ML-GGA-PBEsol predicts that the (100) surface of Sr4O3(O2) (P-4m2) has a surface energy of 0.53 J/m2. ML-r²SCAN on a learned potential's paths predicts that Re vacancy hopping in cubic V₂ReRu (Fm3̄m) (path: the easiest) has a migration barrier of 3.03 eV. ML-r²SCAN and HSE06 predicts that La2O2Se (I4/mmm) has a static dielectric constant of 22.7. ML-r²SCAN with HSE06's shift gives amorphous Hf80Sb11Ta9 oxide (remark: a learned potential made the glass; this method failed a lab check) a predicted Tauc gap of 4.78 eV. ML-r²SCAN predicts that monoclinic Sm₂HfAl₁₂Fe₃ (C2/c) has a formation energy of -0.37 eV/atom. ML-r²SCAN predicts that trigonal InHf₂(PO₄)₃ (P3̄m1) has an electronic permittivity by r2SCAN of 3.11. ML-r²SCAN+rVV10 with HSE06 band edges gives Zr(0001) in contact with BaWO₄(001) an electron barrier of 1.33 eV. ML-r²SCAN predicts that orthorhombic Nb₅Ru₄B (Cmcm) has a bulk modulus of 246 GPa. ML-r²SCAN predicts that the (212) tetragonal W₅In₃ surface (P4/mmm) has a work function of 4.29 eV. ML-r²SCAN predicts that melt-quenched amorphous (P₂O₅)₀.₅₁₅(TiO₂)₀.₃₁₈(SrO)₀.₁₆₇ (remark: a learned potential made the glass) has a static dielectric constant of 8.7. ML-r²SCAN predicts that triclinic SmSrScHfO₆ (P1̄) has a formation energy of -3.74 eV/atom. ML-r²SCAN+rVV10 predicts that the tetragonal KN₃(100)/tetragonal Ag₂BaGeS₄(001) interface (remark: this method failed a lab check) has a work of separation of 0.37 J/m².